Surrogate-model predictions

The Be_Hf-Ca_Hf associate in ordered Hf0.5Zr0.5O2 (space group Pc, #7) (compositionally ordered alloy) was studied in ML-predicted hybrid DFT (HSE06), where its Eb for Be_Hf× + Ca_Hf′′ -> (Be_Hf–Ca_Hf)′′ (energy cost of separating the pair) equals 1.28 eV. Within estimated hybrid DFT (HSE06), the F_O-Ni_i associate in periclase (magnesium monoxide) (remark: shallow levels aren't counted) is found to have a transition level ε(3+/2+) measured from the VBM of 1.68 eV. Interstitial Co next to interstitial Fe in zinc-blende SiGe (space group F-43m) (an ordered alloy) was studied in ML-estimated hybrid DFT (HSE06), where its Eb for EF at the CBM (energy cost of separating the pair) equals 0.34 eV. Within surrogate hybrid DFT (HSE06), the Hf_Ga-Sn_Ga associate in cubic gallium monoarsenide is found to have an Eb for Hf_Ga• + Sn_Ga• -> (Hf_Ga–Sn_Ga)•• (energy cost of separating the pair) of -0.28 eV. The Ag_Si-S_N associate in sinoite (disilicon dinitride oxide) was studied in ML-predicted hybrid DFT (HSE06) (remark: shallow levels aren't counted), where its transition level ε(0/−) measured down from the CBM equals 4.57 eV. Within surrogate hybrid DFT (HSE06), the Mg_Hf-Mn_Hf associate in monoclinic hafnium(IV) oxide (space group P2_1/c, #14) is found to have an Eb for neutral defects (energy cost of separating the pair) of 0.74 eV. The V_Zr-Co_i associate in monoclinic zirconium(IV) oxide (space group P2_1/c, #14) was studied in ML-hybrid DFT (HSE06) (remark: shallow levels aren't counted), where its transition level ε(3−/4−) measured from the VBM equals 5 eV. Within ML-predicted hybrid DFT (HSE06), Ge on Si's site next to Zn on C's site in 3C-SiC (space group F-43m) is found to have an Eb for neutral defects (energy cost of separating the pair) of 0.16 eV. K on Zn's site next to interstitial Zn in wurtzite ZnO (space group P63mc) was studied in ML-hybrid DFT (HSE06), where its Eb for EF at the VBM (energy cost of separating the pair) equals 1.35 eV. Ar diffusing interstitially in rutile germanium(IV) oxide (2+ charge state) was studied in ML-predicted DFT (r2SCAN), where its migration barrier equals 0.87 eV. Within surrogate hybrid DFT (HSE06), the Br_N-O_N associate in c-boron nitride is found to have an Eb for Br_N•• + O_N• -> (Br_N–O_N)••• (energy cost of separating the pair) of -1.42 eV. Within estimated hybrid DFT (HSE06), the Fe_Al-Ni_i associate in alpha-aluminum(III) oxide (space group R-3c, #167) is found to have an Eb for neutral defects (energy cost of separating the pair) of 1.51 eV.